Q: What does ML-r²SCAN give for MgNb$_{4}$In$_{3}$PtN$_{3}$ (space group Pmn2$_{1}$)?
A: The −ε$_{1}$/ε$_{2}$ at 633 nm is 0.05.

Task: estimate the ML-r²SCAN result for TaRh$_{2}$Pt (space group P4/mmm).
Answer: −ε$_{1}$/ε$_{2}$ at 633 nm 0.00

Task: estimate the ML-r²SCAN result for GeRhAg (space group Imma).
Answer: −ε$_{1}$/ε$_{2}$ at 633 nm 0.05

Task: estimate the ML-r²SCAN result for ordered Sr$_{0.75}$Ca$_{2.25}$Ag$_{8}$ (space group Pmmm).
Answer: −ε$_{1}$/ε$_{2}$ at 633 nm 1.97

Q: What does ML-r²SCAN give for Rh$_{2}$Cu$_{8}$Au (space group C2/m)?
A: The −ε$_{1}$/ε$_{2}$ at 633 nm is 0.51.

Task: estimate the ML-r²SCAN result for Y$_{7}$Rh$_{6}$ (space group R-3m).
Answer: −ε$_{1}$/ε$_{2}$ at 633 nm 0.22

Q: What does ML-r²SCAN give for CaNi$_{2}$Pd$_{4}$ (space group I4/mcm)?
A: The −ε$_{1}$/ε$_{2}$ at 633 nm is 0.37.

Q: What does ML-r²SCAN give for La$_{2}$CuPd (space group Fm-3m)?
A: The −ε$_{1}$/ε$_{2}$ at 633 nm is 0.00.

Q: What does ML-r²SCAN give for Zr31VN32 (space group Pm-3m)?
A: The −ε$_{1}$/ε$_{2}$ at 633 nm is 3.12.

Q: What does ML-r²SCAN give for SrCa$_{2}$Pb$_{9}$ (space group P4/mmm)?
A: The −ε$_{1}$/ε$_{2}$ at 633 nm is 1.86.

Q: What does ML-r²SCAN+rVV10 give for BeGaBi$_{2}$ (space group R-3m)?
A: The −ε$_{1}$/ε$_{2}$ at 633 nm is 0.54.

Q: What does ML-r²SCAN give for CoAu$_{2}$O$_{5}$ (space group P-1)?
A: The −ε$_{1}$/ε$_{2}$ at 633 nm is 0.03.

Q: What does ML-r²SCAN give for La$_{2}$IrGa$_{2}$ (space group C2/m)?
A: The −ε$_{1}$/ε$_{2}$ at 633 nm is 0.08.

Task: estimate the ML-r²SCAN result for YPd2SnSi (space group P4/nmm).
Answer: −ε$_{1}$/ε$_{2}$ at 633 nm 0.38

Q: What does ML-r²SCAN give for Y$_{2}$Pt$_{7}$CuP$_{3}$ (space group I-4m2)?
A: The −ε$_{1}$/ε$_{2}$ at 633 nm is 0.08.

Task: estimate the ML-r²SCAN result for ScMg$_{14}$Ag (space group P4/mmm).
Answer: −ε$_{1}$/ε$_{2}$ at 633 nm 1.72